{"compound": "Cd3F3P", "space_group": "#221", "method": "ML-r²SCAN", "mean lattice thermal conductivity with one isotope of each element at 300 K by the Boltzmann equation in r2SCAN [W/(m K)]": 2.5}
{"compound": "(120)-oriented Ir2NbSn2Tb surface", "space_group": "#31", "system": "from the bulk band edges", "method": "ML-r²SCAN", "remark": "4f levels left out", "ionization energy [eV]": 4.3}